the interface of AlGaSb (Al content 81.25%) with In<sub>0.0625</sub>Ga<sub>0.9375</sub>As<sub>0.25</sub>Sb<sub>0.75</sub>, (001) orientation, at the in-plane lattice constant of In<sub>0.25</sub>Al<sub>0.75</sub>Sb was studied in ML-HSE06+SOC (remark: this method failed a lab check), where its VBO (Al<sub>0.8125</sub>Ga<sub>0.1875</sub>Sb − In<sub>0.0625</sub>Ga<sub>0.9375</sub>As<sub>0.25</sub>Sb<sub>0.75</sub>) equals -0.4 eV. the interface of InGaAs (In content 68.75%) with In<sub>0.0625</sub>Al<sub>0.4375</sub>Ga<sub>0.5</sub>Sb, (110) orientation, at the in-plane lattice constant of InP was studied in ML-HSE06+SOC (remark: this method failed a lab check), where its VBO (In<sub>0.6875</sub>Ga<sub>0.3125</sub>As − In<sub>0.0625</sub>Al<sub>0.4375</sub>Ga<sub>0.5</sub>Sb) equals -0.7 eV. the interface of AlGaP (Al content 75%) with AlAsP (P content 50%), (001) orientation, at the in-plane lattice constant of GaAs was studied in ML-HSE06+SOC (remark: this method failed a lab check), where its VBO (Al<sub>0.75</sub>Ga<sub>0.25</sub>P − AlAs<sub>0.5</sub>P<sub>0.5</sub>) equals 0.0 eV. Within ML-HSE06+SOC, GaAs0.4375P0.5625/In0.375Al0.625As0.9375P0.0625 on InP(001) (remark: this method failed a lab check) is found to have a VBO (GaAs<sub>0.4375</sub>P<sub>0.5625</sub> − In<sub>0.375</sub>Al<sub>0.625</sub>As<sub>0.9375</sub>P<sub>0.0625</sub>) of 0.4 eV. InAs/In0.875Al0.125Sb on InP(110) was studied in ML-HSE06+SOC (remark: this method failed a lab check), where its VBO (InAs − In<sub>0.875</sub>Al<sub>0.125</sub>Sb) equals -0.9 eV. Within ML-HSE06+SOC, the interface of InGaN (In content 18.75%) with AlN, (10−10) orientation, at the in-plane lattice constant of GaN (remark: this method failed a lab check) is found to have a VBO (In<sub>0.1875</sub>Ga<sub>0.8125</sub>N − AlN) of 0.8 eV. Within ML-HSE06+SOC, the interface of ZnSTe (Te content 56.25%) with InGaP (In content 81.25%), (001) orientation, at the in-plane lattice constant of InP (remark: this method failed a lab check) is found to have a VBO (ZnS<sub>0.4375</sub>Te<sub>0.5625</sub> − In<sub>0.8125</sub>Ga<sub>0.1875</sub>P) of 0.1 eV. Within ML-HSE06+SOC, the interface of InGaAs (In content 56.25%) with In<sub>0.3125</sub>Al<sub>0.25</sub>Ga<sub>0.4375</sub>As, (110) orientation, at the in-plane lattice constant of InP (remark: this method failed a lab check) is found to have a VBO (In<sub>0.5625</sub>Ga<sub>0.4375</sub>As − In<sub>0.3125</sub>Al<sub>0.25</sub>Ga<sub>0.4375</sub>As) of 0.1 eV. Within ML-HSE06+SOC, the interface of InAlAs (In content 43.75%) with In<sub>0.5</sub>Al<sub>0.3125</sub>Ga<sub>0.1875</sub>P, (110) orientation, at the in-plane lattice constant of Si<sub>0.8125</sub>Ge<sub>0.1875</sub> (remark: this method failed a lab check) is found to have a VBO (In<sub>0.4375</sub>Al<sub>0.5625</sub>As − In<sub>0.5</sub>Al<sub>0.3125</sub>Ga<sub>0.1875</sub>P) of 0.5 eV. AlAs0.3125Sb0.6875/AlAs0.1875Sb0.8125 on Al0.5625Ga0.4375Sb(110) was studied in ML-HSE06+SOC (remark: this method failed a lab check), where its VBO (AlAs<sub>0.3125</sub>Sb<sub>0.6875</sub> − AlAs<sub>0.1875</sub>Sb<sub>0.8125</sub>) equals 0.0 eV. the interface of InGaAs (In content 56.25%) with Al<sub>0.25</sub>Ga<sub>0.75</sub>As<sub>0.625</sub>Sb<sub>0.375</sub>, (001) orientation, at the in-plane lattice constant of InP was studied in ML-HSE06+SOC (remark: this method failed a lab check), where its VBO (In<sub>0.5625</sub>Ga<sub>0.4375</sub>As − Al<sub>0.25</sub>Ga<sub>0.75</sub>As<sub>0.625</sub>Sb<sub>0.375</sub>) equals -0.2 eV. the interface of In<sub>0.25</sub>Ga<sub>0.75</sub>As<sub>0.125</sub>Sb<sub>0.875</sub> with Al<sub>0.875</sub>Ga<sub>0.125</sub>As<sub>0.3125</sub>Sb<sub>0.6875</sub>, (001) orientation, at the in-plane lattice constant of GaSb was studied in ML-HSE06+SOC (remark: this method failed a lab check), where its VBO (In<sub>0.25</sub>Ga<sub>0.75</sub>As<sub>0.125</sub>Sb<sub>0.875</sub> − Al<sub>0.875</sub>Ga<sub>0.125</sub>As<sub>0.3125</sub>Sb<sub>0.6875</sub>) equals 0.5 eV.